ML-DFT-r2SCAN gives the (11-22) LiNbTcN3 surface (space group P6_3mc, hexagonal) a surface energy of 1.86 J/m2.
ML-HSE06 + SOC predicts that GaAs0.75P0.25/In0.1875Al0.3125Ga0.5As on Al0.375Ga0.625As0.75P0.25(110) (remark: this method failed a lab check) has an electron barrier from the first layer into the second of -0.04 eV.